ML-r²SCAN gives ZrNiSi (P-62m) a Young's modulus of 234 GPa.
ML-r2SCAN+rVV10 gives NaH₂PO₄ (Pna2₁) a Young's modulus of 52 GPa.